# Learned estimates of DFT results (not simulated directly)

non-crystalline Sn0.69Ga0.21P0.1O1.945 by ML-r2SCAN+rVV10 (remark: a learned potential made the glass) => material density 5.9 g/cm³
amorphous Si78Al22 oxynitride with 37% N by ML-r2SCAN+rVV10 (remark: a learned potential made the glass) => material density 2.7 g/cm³
non-crystalline Zr0.6Zn0.4O1.6 by ML-r2SCAN+rVV10 (remark: a learned potential made the glass) => material density 5.5 g/cm³
non-crystalline Ag25Sn36Te39 by ML-r2SCAN+rVV10 (remark: a learned potential made the glass) => material density 6.6 g/cm³